Surrogate-model predictions

Compound & Theory & Remark & Result \\
\hline
orthorhombic ScAlN$_2$(110) [wurtzite (10-10)] on a cubic RuSi(110) substrate & ML-r2SCAN+rVV10 & - & ideal work of separation (W$_{sep}$) 2.74 J m⁻² \\
P6/mmm YB2(11-20) on Pnma Bi2S3(100) & ML-r2SCAN+rVV10 & this method failed a lab check: work of separation & ideal work of separation (W$_{sep}$) 2.26 J m⁻² \\
hexagonal ZrNi$_3$(0001) on a pyrite-type PdSb$_2$(111) substrate & ML-r2SCAN+rVV10 & - & ideal work of separation (W$_{sep}$) 3.02 J m⁻² \\
rhombohedral PdCoO$_2$(0001) on a body-centered cubic V(100) substrate & ML-r2SCAN+rVV10 & - & ideal work of separation (W$_{sep}$) 5.52 J m⁻² \\
cubic YMg(100) on a cubic VN(100) substrate & ML-r2SCAN+rVV10 & - & ideal work of separation (W$_{sep}$) 2.23 J m⁻² \\
marcasite-type NiSb$_2$(101) on an orthorhombic Nb$_2$C(100) substrate & ML-r2SCAN+rVV10 & - & ideal work of separation (W$_{sep}$) 2.5 J m⁻² \\
Cmcm NiB(010) on P3121 Se(10-10) & ML-r2SCAN+rVV10 & this method failed a lab check: work of separation & ideal work of separation (W$_{sep}$) 1.13 J m⁻² \\
ilmenite-type CaSnO$_3$(0001) on a rhombohedral Ba$_3$As$_2$O$_8$(0001) substrate & ML-r2SCAN+rVV10 & - & ideal work of separation (W$_{sep}$) 1.54 J m⁻² \\
rhombohedral Bi(0001) on a monoclinic TiO(201) substrate & ML-r2SCAN+rVV10 & - & ideal work of separation (W$_{sep}$) 1.44 J m⁻² \\
I-42m NiSi3P4(100) on Pna21 CdP2(010) & ML-r2SCAN+rVV10 & - & ideal work of separation (W$_{sep}$) 1.26 J m⁻² \\
Fd-3m Fe3O4(110) on Cmcm AgCuS(110) & ML-r2SCAN+rVV10 & this method failed a lab check: work of separation & ideal work of separation (W$_{sep}$) 0.88 J m⁻² \\
monoclinic Ba$_2$TiO$_4$(001) on a tetragonal Bi$_2$OS$_2$(001) substrate & ML-r2SCAN+rVV10 & - & ideal work of separation (W$_{sep}$) 0.56 J m⁻² \\
Ni(111) on Al-ended AlB2(0001) (aluminium diboride structure) & ML-r2SCAN+rVV10 & this method has passed no lab check, and failed one on pairs that react & separation work 4.76 J m⁻² \\
A15 W(100) on a cubic CaTe(100) substrate & ML-r2SCAN+rVV10 & this method failed a lab check: work of separation & ideal work of separation (W$_{sep}$) 1.44 J m⁻² \\
Pm-3m YMg(110) on R-3c Al2O3(01-12) & ML-r2SCAN+rVV10 & this method failed a lab check: work of separation & ideal work of separation (W$_{sep}$) 1.51 J m⁻² \\
cubic PbSe(100) on a cubic BaS(100) substrate & ML-r2SCAN+rVV10 & - & ideal work of separation (W$_{sep}$) 0.81 J m⁻² \\
cubic VH$_2$(111) on a B2 YbIn(110) substrate & ML-r2SCAN+rVV10 & - & ideal work of separation (W$_{sep}$) 2 J m⁻² \\
orthorhombic ZrGeTe$_4$(010) on a tetragonal BaTiO$_3$(110) substrate & ML-r2SCAN+rVV10 & - & ideal work of separation (W$_{sep}$) 0.42 J m⁻² \\
I-4 Zr3Te(110) on P63/mmc MoS2(0001) & ML-r2SCAN+rVV10 & this method failed a lab check: work of separation & ideal work of separation (W$_{sep}$) 2.21 J m⁻² \\
Li(110) deposited on Li$_3$PO$_4$(110) & ML-r2SCAN+rVV10 & this method failed a lab check: a work of adhesion's change between two substrates & separation work 0.72 J m⁻² \\
P-3m1 HfTe2(0001) on Fm-3m Rb2PtCl6(111) & ML-r2SCAN+rVV10 & this method failed a lab check: work of separation & ideal work of separation (W$_{sep}$) 0.24 J m⁻² \\
Pnma BeAl2O4(100) on P42/mnm MgF2(101) & ML-r2SCAN+rVV10 & - & ideal work of separation (W$_{sep}$) 1.59 J m⁻² \\
cubic TiC(100) on a cubic YSb(100) substrate & ML-r2SCAN+rVV10 & - & ideal work of separation (W$_{sep}$) 1.53 J m⁻² \\
3C-Ag(110) on an orthorhombic Pb$_3$O$_4$(110) substrate & ML-r2SCAN+rVV10 & this method failed a lab check: work of separation & ideal work of separation (W$_{sep}$) 0.89 J m⁻² \\